Hf20Ge5C6N4 in Fmm2, no. 42 / ML-DFT-r2SCAN / bulk modulus B_0 184 GPa
KN8 in Cmmm, no. 65 / ML-DFT-r2SCAN / bulk modulus B_0 16.0 GPa
Al3V2Zn3Pt2Au2 in C2/m, no. 12 / ML-DFT-r2SCAN / bulk modulus B_0 142 GPa
Ru3V17 in Im-3, no. 204 / ML-DFT-r2SCAN / bulk modulus B_0 225 GPa
NbMnB2 in Pnma, no. 62 / ML-DFT-r2SCAN / bulk modulus B_0 236 GPa
Ca2TiO(PO4)2 in Cc, no. 9 / ML-DFT-r2SCAN / bulk modulus B_0 109 GPa
Zr4PdAl in I422 / ML-DFT-r2SCAN / bulk modulus B_0 115 GPa
BaCaMg3Al5Zn12Au2 in R3m, no. 160 / ML-DFT-r2SCAN / bulk modulus B_0 74 GPa
YRuIrB2 in I-4m2, no. 119 / ML-DFT-r2SCAN / bulk modulus B_0 155 GPa
CaMgRh2Ge2 in P-3m1 / ML-DFT-r2SCAN / bulk modulus B_0 91 GPa
ZrFe2In3O9 in P21212, no. 18 / ML-r2SCAN+U / bulk modulus B_0 180 GPa
CrSeI in R3m, no. 160 / ML-r2SCAN+rVV10 / bulk modulus B_0 30.5 GPa
CsGdTe2 in R-3m, no. 166 / ML-r2SCAN+rVV10 / bulk modulus B_0 30.6 GPa
FrIrCl6 in Pnma, no. 62 / ML-r2SCAN+rVV10 / bulk modulus B_0 15.2 GPa
Sc12VGa10Ni in Pmmn / ML-DFT-r2SCAN / bulk modulus B_0 87 GPa
La3NbO7 in Cmcm, no. 63 / ML-r2SCAN+rVV10 / bulk modulus B_0 141 GPa
HfIn in P-6m2, no. 187 / ML-DFT-PBEsol / bulk modulus B_0 106 GPa
La2Ru2Sn in C2/c, no. 15 / ML-DFT-r2SCAN / bulk modulus B_0 88 GPa
Hf2Nb9Ga3 in I4/mmm, no. 139 / ML-DFT-r2SCAN / bulk modulus B_0 154 GPa
Ca2PdF6 in Cmce / ML-DFT-r2SCAN / bulk modulus B_0 86 GPa
ScTc3O in Pm-3m, no. 221 / ML-DFT-r2SCAN / bulk modulus B_0 244 GPa
Br2CS in I-42d / ML-DFT-r2SCAN / bulk modulus B_0 8.0 GPa
LaNd2HfMg2AlGa in P-6m2, no. 187 / ML-DFT-r2SCAN / bulk modulus B_0 55 GPa
CoFe2O6 in C2/m, no. 12 / ML-r2SCAN+U+rVV10 / bulk modulus B_0 80 GPa
Ag16Hg8PdTl7Se8S24 in Cm, no. 8 / ML-r2SCAN+rVV10 / bulk modulus B_0 47.4 GPa
nepheline (K0.25Na0.75AlSiO4) / ML-DFT-r2SCAN / bulk modulus B_0 63 GPa
Mg3Cu2Ag25 in P63, no. 173 / ML-DFT-r2SCAN / bulk modulus B_0 99 GPa
Be5Sb4O14 in Amm2, no. 38 / ML-DFT-r2SCAN / bulk modulus B_0 149 GPa
HfSiS3 in P21/m, no. 11 / ML-r2SCAN+rVV10 / bulk modulus B_0 37.7 GPa
Ho3P2Se in P-3m1, no. 164 / ML-DFT-r2SCAN / bulk modulus B_0 92 GPa
GdAlGeO in I4/mmm, no. 139 / ML-DFT-r2SCAN / bulk modulus B_0 91 GPa
Sr3La2Y3CoAg4Rh2 in C2 / ML-DFT-r2SCAN / bulk modulus B_0 45.2 GPa